## LiAg2VO4 (space group P21/c)
ML-r2SCAN results
formation energy: -1.66 eV/atom

## Zn5(HAsO4)2(AsO4)2·4H2O (space group C2/c)
ML-r2SCAN results
formation energy: -1.34 eV/atom

## amorphous Sb13As7Te80
ML-r2SCAN+rVV10 results
remark: a learned potential made the glass
formation energy: 0.09 eV/atom

## Ca2Pt4AlSi3 (space group P-4m2)
ML-r2SCAN results
formation energy: -1.05 eV/atom

## Hf2Al3Cu2 (space group C2/m)
ML-r2SCAN results
formation energy: -0.38 eV/atom

## AuCu3Sn (space group Pnma)
ML-r2SCAN results
shear modulus: 31.4 GPa

## ZnO(10−10)/Cd(0001) interface
ML-r2SCAN+rVV10 with HSE06 band edges results
electron barrier: 0.01 eV

## CaYCrTiO6 (space group Cm)
ML-HSE06 results
predicted band gap: 3.55 eV

## fassinaite (Pb2(CO3)(S2O3)), (111)-oriented surface
ML-r2SCAN results
ionization potential: 5.87 eV

## CuAlH4P4O14 (space group P-1), (010)-oriented surface, from the bulk band edges
ML-HSE06 results
ionization potential: 7.25 eV

## Zr2SnC (space group P63/mmc)
ML-r2SCAN+rVV10 results
bulk modulus: 139 GPa

## CaSn2O2(PO4)2 (space group Fddd)
ML-r2SCAN results
remark: without LO-TO splitting
highest zone-center phonon: 1137 cm-1